{"compound": "Ba₃AuIn₂", "space_group": "C2/c, monoclinic", "method": "ML-DFT-r2SCAN", "plasma frequency [eV]": 1.9}
{"compound": "Mg₀.₈₁₂₅Cd₀.₁₈₇₅Te/Al₀.₁₂₅In₀.₈₇₅Sb heterojunction on a (110) InSb substrate", "method": "ML-HSE06 + spin-orbit coupling", "remark": "this method failed a lab check", "electron barrier from the first layer into the second [eV]": -1.0}
{"compound": "LiF (100)/ZrOS (100), coincidence cell 2", "method": "ML-r²SCAN+rVV10", "remark": "this method failed a lab check", "work of separation [J/m²]": 0.9}
{"compound": "Ga₀.₆₈₇₅In₀.₃₁₂₅Sb/InAs heterojunction on a (001) InAs substrate", "method": "ML-HSE06 + spin-orbit coupling", "remark": "this method failed a lab check", "hole barrier from the first layer into the second [eV]": 0.7}